At the ML-r2SCAN level, iron ruthenium silicide (FeRuSi) (Cmcm) shows a shear elastic modulus of 100 GPa. According to ML-r2SCAN, gallium silicide (Ga3Si) (I4/mmm) has a shear elastic modulus of 15.6 GPa. According to ML-r2SCAN, SrH2SeSO8 (C2/c) has a shear elastic modulus of 18.2 GPa. According to ML-r2SCAN+rVV10, Al3AgAs2Te2 (P-4m2) has a shear elastic modulus of 25.2 GPa.